## cubic PrMg2 (100)/trigonal CaSb2O6 (11-20) interface
ML-r²SCAN+rVV10 with HSE06 band edges results
remark: this method failed a lab check; 4f levels left out
Schottky barrier Φn: 0.22 eV

## Ca2Pd2Bi(130) surface (Fdd2)
ML-DFT-r2SCAN results
work function φ: 3.39 eV

## NiAl2O5 (P4/mmm)
ML-r²SCAN+U results
predicted energy gap: 0.29 eV

## Sn3Hf/a-ZrO2, interfacial oxygen 7 nm⁻²
ML-DFT-r2SCAN results
remark: a learned potential made the glass; this method failed a lab check
WF_eff: 4.18 eV

## La0.5Bi0.5Ga0.5In0.5O3/SrTiO3 heterostructure on a (001) AgTa0.25Nb0.75O3 substrate
an ML model of a dielectric-dependent hybrid with spin–orbit coupling results
remark: this method failed a lab check
conduction-band edge of SrTiO3 above that of La0.5Bi0.5Ga0.5In0.5O3: -1.02 eV

## hexagonal Ta2AlC (0001)/cubic La2Sn2O7 (100) interface
ML-r²SCAN+rVV10 with HSE06 band edges results
remark: this method failed a lab check
Schottky barrier Φn: 0.58 eV

## Ir (111)–aluminium diboride-type MgB2 (10−11) interface
ML-r²SCAN+rVV10 results
remark: this method failed a lab check
W_sep: 3.98 J m-2

## La3Y2Al15 (P-6m2)
ML-DFT-r2SCAN results
modulus of rigidity (G): 46.1 GPa

## amorphous Ni79Hf10Si11
ML-DFT-r2SCAN results
remark: a learned potential made the glass; the modulus is about 15% above a fully relaxed glass's
Young's modulus E: 127 GPa

## Na16Ce9O25(O2) (Cm)
ML-HSE06, on the structure from r²SCAN+U results
electronic contribution to the dielectric constant: 3.40

## Si26Mg16.7O34.4N22.9 glass
an ML model of a learned potential results
ρ_mass: 2.78 g/cm3

## MgZnSi2As4 (I-4), As vacancy
ML-r²SCAN with HSE06 band edges results
remark: further charges may be stable
(+/0) donor level above the valence band: 0.55 eV

## Al-W-H glass (27 at.% W and 24 at.% H, balance Al, ρ = 2.855 g/cm³)
ML-DFT-r2SCAN results
remark: a learned potential made the glass
static k value: 16.3

## β-(AlxGa1−x)2O3 (x = 0.375)/β-Al0.75In0.5Ga0.75O3 heterostructure on a (001) β-Al0.5Ga1.5O3 substrate
an ML model of a dielectric-dependent hybrid with spin–orbit coupling results
remark: this method failed a lab check
conduction-band edge of β-Al0.75In0.5Ga0.75O3 above that of β-Al0.75Ga1.25O3: -0.65 eV

## amorphous Pb12Bi68Se20
ML-r²SCAN+rVV10 results
remark: a learned potential made the glass
Young's modulus E: 27.5 GPa

## amorphous Sb86Mg14 oxynitride with 40% N
ML-DFT-r2SCAN results
remark: a learned potential made the glass
ΔEf: -1.17 eV atom⁻¹